Machine-learning estimates, not calculations

Sc(0001) deposited on B-terminated CuAl2-structured Ta₂B(001) was studied in ML-estimated r2SCAN+rVV10 (remark: this method has passed no lab check, and failed one on pairs that react), where its reversible work per unit area to separate the interface into two free surfaces equals 3.9 J m⁻².
I-42m V3S(101) on I4/mcm Hf2Ge(112) was studied in ML-estimated r2SCAN+rVV10, where its work per unit area to separate the interface into two free surfaces equals 3.23 J m⁻².
Within ML-estimated r2SCAN+rVV10, orthorhombic CoB(210) on top of cubic NiMnSb(110) is found to have a work per unit area to separate the interface into two free surfaces of 3.03 J m⁻².
tetragonal VNi₃(001) on top of cubic AlP(100) was studied in ML-estimated r2SCAN+rVV10 (remark: this method failed a lab check: work of separation), where its work per unit area to separate the interface into two free surfaces equals 3.53 J m⁻².
rhombohedral BaB₂O₄(11-20) on top of rhombohedral RbLuSe₂(0001) was studied in ML-estimated r2SCAN+rVV10, where its work per unit area to separate the interface into two free surfaces equals 0.77 J m⁻².
Within ML-estimated r2SCAN+rVV10, Cmcm HfGe2(010) on Pm-3m LaSn3(100) is found to have a work per unit area to separate the interface into two free surfaces of 1.85 J m⁻².
Within ML-estimated r2SCAN+rVV10, Pm-3m MgAu(110) on P21/c Pd7Se2(001) is found to have a work per unit area to separate the interface into two free surfaces of 2.29 J m⁻².
orthorhombic Sr₃SiO(010) on top of cubic PbSe(100) was studied in ML-estimated r2SCAN+rVV10, where its work per unit area to separate the interface into two free surfaces equals 1.27 J m⁻².
Within ML-estimated r2SCAN+rVV10, cubic ScRh₃(111) on top of cubic YbPd(111) is found to have a work per unit area to separate the interface into two free surfaces of 2.96 J m⁻².
Within ML-estimated r2SCAN+rVV10, hexagonal NbAu₂(10-10) on top of orthorhombic AuSn₄(010) is found to have a work per unit area to separate the interface into two free surfaces of 2.75 J m⁻².
Within ML-estimated r2SCAN+rVV10, orthorhombic HfTe₅(010) on top of tetragonal TiAl₃(101) is found to have a work per unit area to separate the interface into two free surfaces of 1.14 J m⁻².
F-43m BAs(100) on P3221 CaIr2P2(10-10) was studied in ML-estimated r2SCAN+rVV10, where its work per unit area to separate the interface into two free surfaces equals 2.13 J m⁻².